ML-r²SCAN+rVV10 gives As13 Hf15 (P4/mmm) a ZPVE of 26.9 meV atom⁻¹.
ML-DFT (r2SCAN) gives Ca1 Ga1 H1 O3 (P21/c) a ZPVE of 106 meV atom⁻¹.
ML-r²SCAN+rVV10 predicts that Ca2 In1 Se4 Y1 (P2/m) has a ZPVE of 23.9 meV atom⁻¹.
ML-r²SCAN+rVV10 gives Ag1 Ga1 Se2 (P-4m2) a ZPVE of 25.7 meV atom⁻¹.